Task: estimate the ML-r²SCAN result for tetragonal GaLaLi2Y2 (space group P4/mmm, no. 123).
Answer: plasma energy 2.72 eV

Q: What does ML-r²SCAN give for hexagonal CaGeSn (space group P6_3/mmc, no. 194)?
A: The plasma energy is 1.73 eV.